Properties predicted by machine learning for real and hypothetical materials:

1. Cu2S4SnZn (space group I-4), F substituting for S (F(S)), in the growth limit that most favours this defect: ML-r2SCAN with HSE06 band edges (remark: further charges may be stable) formation energy (EF = Eg/2) 1.25 eV
2. N2O3Ti3 (space group Cmc21), Br substituting for O (Br(O)), in the growth limit that most favours this defect: ML-r2SCAN with HSE06 band edges (remark: further charges may be stable) formation energy (EF = Eg/2) 1.50 eV